Machine-learning estimates, not calculations

[surrogate r2SCAN+rVV10] cubic HoMg(110)/cubic FeRh(110) stack: work of interfacial separation = 3.09 J/m2